Estimated by a model fitted to DFT

## monoclinic HfO2, nearest-neighbor pair of Te in place of one O atom and Sn at a Hf site
estimated HSE06 results
remark: shallow levels aren't counted
ε(+6/+4) referenced to the valence band edge: 0.84 eV

## 4H-SiC, +2 state of C-site Sr with an adjacent C vacancy
surrogate r2SCAN results
activation energy for migration: 4.97 eV

## alpha-Al2O3 (space group R-3c), Lu_Al-O_Al complex
ML-HSE06 results
stabilization energy of the pair in Lu_Al(0) + O_Al(+1) → Lu_Al–O_Al(+1): 0.82 eV

## c-Si, Mn_i-O_i complex
estimated HSE06 results
remark: shallow levels aren't counted
transition level above valence band (+2/+1): 0.2 eV